{"formula": "tetragonal V2GeO6", "sg": "P4_2/mnm, tetragonal", "case": "(110) surface", "xc": "ML-r2SCAN+rVV10", "ionization potential [eV]": 5.9}
{"formula": "a-AsSbTe (atomic ratio As:Sb:Te = 36:7:57)", "xc": "ML-hybrid DFT (HSE06)", "remark": "a learned potential made the glass", "estimated electronic gap not counting tail states [eV]": 1.3}
{"formula": "Pnma Ni2Si(001) on P6/mmm NbB2(0001)", "xc": "ML-r2SCAN+rVV10", "remark": "this method failed a lab check", "ideal work of separation [J m-2]": 4.7}
{"formula": "ZrCoAs2", "sg": "P63/mmc", "xc": "ML-DFT (r2SCAN)", "bulk modulus B [GPa]": 135}
{"formula": "Sr2FeNbO6", "sg": "P21/c", "case": "O migration by the vacancy mechanism, charge: -2, path: the easiest", "xc": "ML-r2SCAN+U on a learned potential's paths", "migration energy barrier [eV]": 0.8}
{"formula": "a-SiO2/a-HfO2 interface with Ac–Gd oxide interlayer (cation ratio 75:25)", "xc": "ML-DFT (r2SCAN)", "remark": "a learned potential made the glass; this method failed a lab check; the HfO2 is largely crystalline", "Vth change [V]": -0.58}
{"formula": "monoclinic MgAu2V", "sg": "Pm, monoclinic", "xc": "ML-DFT (r2SCAN)", "Drude plasma energy ħΩ_p [eV]": 3.8}
{"formula": "Sc7Pd3", "sg": "Cmm2", "xc": "ML-DFT (r2SCAN)", "bulk modulus B [GPa]": 80}
{"formula": "orthorhombic Sr8Cu3Al4V5", "sg": "Immm, orthorhombic", "case": "neutral vacant vanadium site, under vanadium-rich conditions", "xc": "ML-DFT (r2SCAN)", "E_f [eV]": 1.1}
{"formula": "tetragonal Ag4Zn2GaNbS8", "sg": "P-42m, tetragonal", "xc": "ML-hybrid DFT (HSE06)", "estimated energy band gap [eV]": 1.8}
{"formula": "crystalline Zr3Pb on amorphous HfSiO4", "xc": "ML-DFT (r2SCAN)", "remark": "a learned potential made the glass; this method failed a lab check", "effective work function of the metal on the dielectric [eV]": 3.9}
{"formula": "rhombohedral Mg2Ir3Si", "sg": "R-3m, rhombohedral", "xc": "ML-DFT (r2SCAN)", "bulk modulus B [GPa]": 190}